Estimates for ideal, clean interfaces

When hexagonal Hf<sub>5</sub>Si<sub>3</sub>(0001) deposited on hexagonal WN(0001) is calculated with surrogate r2SCAN+rVV10, the ideal work of separation is 5.72 J/m².
When monoclinic TaSb<sub>2</sub>(001) deposited on tetragonal Pt<sub>2</sub>Si(101) is calculated with surrogate r2SCAN+rVV10, the ideal work of separation is 3.02 J/m².
We ran surrogate r2SCAN+rVV10 on cubic V<sub>3</sub>Si(100) deposited on trigonal Sm<sub>2</sub>O<sub>2</sub>S(0001) (remark: this method failed a lab check: work of separation) and found that its ideal work of separation is 2.16 J/m².
When Cmc21 K2Se3(100) on Cmcm CaPtO3(110) is calculated with surrogate r2SCAN+rVV10, the ideal work of separation is 1.23 J/m².
We ran surrogate r2SCAN+rVV10 on rhombohedral PtTe(0001) deposited on orthorhombic CuTe(001) and found that its ideal work of separation is 0.35 J/m².
We ran surrogate r2SCAN+rVV10 on Pm-3m TbMg(100) on C2/m NbAs2(001) and found that its ideal work of separation is 3.6 J/m².
We ran surrogate r2SCAN+rVV10 on tetragonal Mn<sub>2</sub>Au(001) deposited on cubic SiGe(110) (remark: this method failed a lab check: work of separation) and found that its ideal work of separation is 2.89 J/m².
When Fm-3m NdS(100) on Im-3m W(100) is calculated with surrogate r2SCAN+rVV10, the ideal work of separation is 2.27 J/m².
We ran surrogate r2SCAN+rVV10 on face-centered cubic Au(100) deposited on cubic SrHg(110) and found that its ideal work of separation is 2.29 J/m².
We ran surrogate r2SCAN+rVV10 on fcc Cu(100) deposited on tetragonal InGaAs<sub>2</sub>(100) [zincblende (110)] (remark: this method failed a lab check: work of separation) and found that its ideal work of separation is 1.74 J/m².
When pyrite CuS<sub>2</sub>(110) deposited on hexagonal Cd(10-10) is calculated with surrogate r2SCAN+rVV10, the ideal work of separation is 1.03 J/m².
We ran surrogate r2SCAN+rVV10 on face-centered cubic Pd(110) deposited on hexagonal Nb<sub>2</sub>AlC(10-10) and found that its ideal work of separation is 3.71 J/m².
When CsCl-type HoMg(100) deposited on cubic V<sub>3</sub>Sb(100) is calculated with surrogate r2SCAN+rVV10, the ideal work of separation is 2.83 J/m².
We ran surrogate r2SCAN+rVV10 on tetragonal InGaSb<sub>2</sub>(100) [zincblende (110)] deposited on chalcopyrite CuInTe<sub>2</sub>(103) and found that its ideal work of separation is 0.7 J/m².
When hexagonal LaGa<sub>2</sub>(0001) deposited on orthorhombic Cu<sub>2</sub>GeTe<sub>3</sub>(121) is calculated with surrogate r2SCAN+rVV10, the ideal work of separation is 2.25 J/m².
We ran surrogate r2SCAN+rVV10 on tetragonal Ba<sub>3</sub>SiO<sub>5</sub>(001) deposited on t-ZrO<sub>2</sub>(001) and found that its ideal work of separation is 1.31 J/m².
We ran surrogate r2SCAN+rVV10 on tetragonal VNi<sub>3</sub>(001) deposited on orthorhombic Sr<sub>3</sub>GeO(010) (remark: this method failed a lab check: work of separation) and found that its ideal work of separation is 1.78 J/m².
When P43212 Cu2S(101) on P4/nmm CaHBr(001) is calculated with surrogate r2SCAN+rVV10, the ideal work of separation is 0.25 J/m².
We ran surrogate r2SCAN+rVV10 on K(110) bonded to rutile-structured GeO<sub>2</sub>(100) (remark: this method failed a lab check: a work of adhesion's change between two substrates) and found that its ideal work of separation is 1.11 J/m².
When C15 PrPt<sub>2</sub>(100) deposited on D03 LaMg<sub>3</sub>(100) is calculated with surrogate r2SCAN+rVV10, the ideal work of separation is 3.12 J/m².
When hexagonal YSi<sub>2</sub>(11-20) deposited on cubic CdS(111)B is calculated with surrogate r2SCAN+rVV10 (remark: this method failed a lab check: work of separation), the ideal work of separation is 1.16 J/m².
We ran surrogate r2SCAN+rVV10 on Cmcm YGe3(001) on P63/mmc Re(10-10) and found that its ideal work of separation is 3.31 J/m².
We ran surrogate r2SCAN+rVV10 on P-3m1 HfSe2(0001) on I4/mmm Bi2O2Se(101) and found that its ideal work of separation is 0.33 J/m².
When tetragonal TiGa<sub>3</sub>(112) deposited on inverse perovskite Ti<sub>3</sub>AlN(100) is calculated with surrogate r2SCAN+rVV10, the ideal work of separation is 2.76 J/m².
We ran surrogate r2SCAN+rVV10 on cubic LaRu<sub>2</sub>(111) deposited on hexagonal Li<sub>3</sub>P(0001) (remark: this method failed a lab check: work of separation) and found that its ideal work of separation is 1.71 J/m².
When face-centered cubic Pt(111) deposited on CrSi2-type NbGe<sub>2</sub>(0001) is calculated with surrogate r2SCAN+rVV10, the ideal work of separation is 4.7 J/m².
When L12 VRh<sub>3</sub>(100) deposited on zinc-blende BN(100) is calculated with surrogate r2SCAN+rVV10 (remark: this method failed a lab check: work of separation), the ideal work of separation is 4.42 J/m².
We ran surrogate r2SCAN+rVV10 on cubic ScPt(110) deposited on cubic Si(111) (remark: this method failed a lab check: work of separation) and found that its ideal work of separation is 3.06 J/m².
When hexagonal WC(10-10) deposited on cubic SrHg(100) is calculated with surrogate r2SCAN+rVV10, the ideal work of separation is 2.9 J/m².
When Fm-3m LaSe(100) on I4/mmm SrGa4(112) is calculated with surrogate r2SCAN+rVV10, the ideal work of separation is 1.3 J/m².
When tetragonal BaTiO<sub>3</sub>(110) deposited on tetragonal CuAlSe<sub>2</sub>(110) is calculated with surrogate r2SCAN+rVV10, the ideal work of separation is 1.45 J/m².
We ran surrogate r2SCAN+rVV10 on rhombohedral Ti<sub>2</sub>O<sub>3</sub>(0001) deposited on trigonal PtSe<sub>2</sub>(0001) and found that its ideal work of separation is 1.55 J/m².